Learned estimates of DFT results for materials that may not exist (not calculations).

ML-HSE06 run on GaMo2O4 (P2_1/c) finished: predicted band gap = 1.84 eV
ML-r2SCAN run on CuGaSeTe (Cc) finished: electronic permittivity = 10.8
an ML model of the study of adsorption in HSE06 (starting from r2SCAN's structures) run on TaZn3 (I4/mmm), (112) surface finished: adsorption energy of OH by HSE06 = -1.37 eV
ML-r2SCAN run on amorphous SiO2/HfO2 with an oxide layer of 75% U and 25% Rb (remark: a learned potential made the glass; this method failed a lab check; the HfO2 is largely crystalline) finished: threshold shift = -0.574 V
ML-HSE06 + spin-orbit coupling run on junction between InxAl1−xP (x = 0.3125) and AlxGa1−xP (x = 0.5), coherently strained to (001)-oriented GaAs (remark: this method failed a lab check) finished: hole barrier from the first layer into the second = -0.21 eV
ML-HSE06 + spin-orbit coupling run on In0.0625Ga0.9375As/AlSb on InP(001) (remark: this method failed a lab check) finished: electron barrier from the first layer into the second = 0.69 eV
ML-r2SCAN run on C2Cu(211) slab (Pnnm) finished: surface energy = 0.64 J/m²
ML-r2SCAN with HSE06 band edges run on MnSb on a Si(100) substrate (remark: this method failed a lab check) finished: electron barrier = 0.42 eV
ML-RPBE run on Ca2MgPd3Sb4(001) slab (P-4m2) finished: adsorption energy of H by RPBE = 0.17 eV
ML-RPBE run on AlMn5Si(112) slab (P4/mmm) finished: adsorption energy of O by RPBE = -1.11 eV
ML-r2SCAN+rVV10 with HSE06 band edges run on Pmn21 Cu2ZnSiS4(010) on P4mm BaTiO3(100) finished: valence offset (film less substrate) = 1.26 eV
ML-r2SCAN+rVV10 run on Co2GeSe7Zn2(100) slab (Pnma) finished: ionization energy = 5.44 eV